Estimates, from a fitted model

For each compound: ML-estimated atomic volume Ω [Å³]; ML-estimated thermal conductivity λ [W m⁻¹ K⁻¹]; ML-estimated temperature of fusion [K]
GdSiRu2O: 14.89 10.9 2000
ReO2.88F0.12: 13.39 45.2 1500
Ca2YMn2O7: 11.35 2.43 2000
Rb4PbCl6: 33.9 0.473 840
Hf3Mg: 22.1 16.7 1700
LuNi3: 13.90 19.2 1600
V6NiGe4H16N4O14: 10.16 2.67 930
CsHoCdSe3: 30.9 0.84 1400
Na2MnH6SeO6: 10.68 1.35 690
CuH10F4S2IN2: 11.40 1.28 450
Na2NiO6Si2: 12.13 2.68 1500
Si3CoH7SCl2O2: 15.31 1.79 440
YbCPd3: 14.26 9.0 1500
Eu6Mo10Se39: 25.4 1.26 1000
NdTm2IO4: 17.58 2.48 2200
triclinic Zn2Co3H29N7Br7Se7 (P-1): 14.01 1.10 600